- orthorhombic CMn2 (Pbcn), manganese diffusion via vacancies, path: the easiest: ML-r2SCAN on a learned potential's paths migration energy 1.19 eV
- monoclinic Ga2Gd3Mn3O12 (C2/m): ML-r2SCAN+rVV10 static dielectric constant 15.8
- ReSi on In2AsP(001): ML-r²SCAN interface energy per unit area 1.46 J m⁻²
- monoclinic MnO3Sc (Cm): ML-HSE06 predicted Eg 2.59 eV